Crystal	Symmetry	Method	Remark	Highest-frequency Γ mode without LO–TO splitting [cm^-1]
Al₅F₁₈H₁₂Li₁₅	Cm	ML-r2SCAN+U	without LO-TO splitting	1644
Ba₂F₁₀Mn₂Rh	P4̄m2	ML-r2SCAN+U	without LO-TO splitting	512
SrNi2S4	P21/m	ML-r2SCAN+rVV10	without LO-TO splitting	459
Ge₃Se₁₄Si₃Te	C2	ML-r2SCAN+rVV10	without LO-TO splitting	481
Rb2TiTe3O12	R-3m	ML-DFT (r2SCAN)	without LO-TO splitting	868
Al₂CsNbO₆	I4₁/a	ML-hybrid DFT (HSE06)	without LO-TO splitting	1015
Al₄SrTe₇	Pmn2₁	ML-r2SCAN+rVV10	without LO-TO splitting	374
BaMg₄S₅	C2/m	ML-DFT (r2SCAN)	without LO-TO splitting	362
BaBiNa	P6̄2m	ML-r2SCAN+rVV10	without LO-TO splitting	164
Li₂O₈S₂Sn	P2₁/c	ML-r2SCAN+U	without LO-TO splitting	1242
O₇PSc₃	R3m	ML-DFT (r2SCAN)	without LO-TO splitting	1071
N₃SrZn₂	P1	ML-DFT (r2SCAN)	without LO-TO splitting	1625
As₄BeLa₆O₂₀	P1̄	ML-hybrid DFT (HSE06)	without LO-TO splitting	948
SrCl2	P-62m	ML-r2SCAN+rVV10	without LO-TO splitting	228
BaMgO₆Pt₂	P6₃/mcm	ML-DFT (r2SCAN)	without LO-TO splitting	644
GeK₄N₂O₃	P1̄	ML-r2SCAN+rVV10	without LO-TO splitting	1203